Estimates for ideal, clean interfaces

Within ML-estimated r²SCAN+rVV10, hexagonal K3P (10-10) with a tetragonal Sn (101) overlayer (remark: this method failed a lab check: work of separation) is found to have a W_sep of 0.8 J m-2.
Pa-3 PdAs2(111) on I4/mmm VNi3(112) was studied in ML-estimated r²SCAN+rVV10, where its W_sep equals 3.2 J m-2.
Within ML-estimated r²SCAN+rVV10, Cd(0001) on SrO(110) (rock salt structure) (remark: this method failed a lab check: a work of adhesion's change between two substrates) is found to have a W_sep of 1.07 J m-2.
Fd-3m YNi2(110) on Fm-3m Tl2PtCl6(110) was studied in ML-estimated r²SCAN+rVV10 (remark: this method failed a lab check: work of separation), where its W_sep equals 2.3 J m-2.
Pm-3m VTc(110) on P-3m1 SrZn2P2(0001) was studied in ML-estimated r²SCAN+rVV10 (remark: this method failed a lab check: work of separation), where its W_sep equals 2.33 J m-2.
Cmc21 HfGeTe4(010) on Cmc21 Bi2SiO5(100) was studied in ML-estimated r²SCAN+rVV10, where its W_sep equals 0.16 J m-2.
Within ML-estimated r²SCAN+rVV10, tetragonal LaOCl (001) with a rock-salt ThP (100) overlayer (remark: this method failed a lab check: work of separation) is found to have a W_sep of 0.98 J m-2.
hexagonal La (0001) with a hexagonal Tb (10-11) overlayer was studied in ML-estimated r²SCAN+rVV10, where its W_sep equals 1.94 J m-2.
cubic ZrB12 (111) with a CrB-type TaB (010) overlayer was studied in ML-estimated r²SCAN+rVV10, where its W_sep equals 6.13 J m-2.
tetragonal AgInS2 (101) with a cubic FeNi3 (100) overlayer was studied in ML-estimated r²SCAN+rVV10 (remark: this method failed a lab check: work of separation), where its W_sep equals 2.53 J m-2.
P63/mcm Zr5Al3C(10-10) on Im-3m Fe(100) was studied in ML-estimated r²SCAN+rVV10, where its W_sep equals 4.12 J m-2.
Within ML-estimated r²SCAN+rVV10, cubic NdSe (100) with a hexagonal NbSi2 (0001) overlayer is found to have a W_sep of 1.92 J m-2.